These calculated values have been blurred a little, so none is exact

## diamond cubic Si, antimony–fluorine complex (Sb_Si–F_i)
approximate HSE results
binding energy (isolated defects minus complex) for (Sb_Si-F_i)^2+ from Sb_Si^1+ + F_i^1+: -0.46 eV

## alpha-Al2O3 in R-3c, no. 167, gallium–oxygen complex (Ga_Al–O_i)
approximate HSE results
binding energy (isolated defects minus complex) for (Ga_Al-O_i)^1+ from Ga_Al^0 + O_i^1+: 0.37 eV